Machine-learning estimates, not calculations

| Formula | Method | Remark | Interfacial work of separation [J m-2] |
|---|---|---|---|
| YIr2(100) [Fd-3m] deposited on samarium(0001) [P6_3/mmc] | estimated r2SCAN+rVV10 | - | 3.56 |
| LaCu2(0001) [P6/mmm] deposited on boron phosphide (111)A [F-43m] | estimated r2SCAN+rVV10 | this method failed a lab check: work of separation | 2.3 |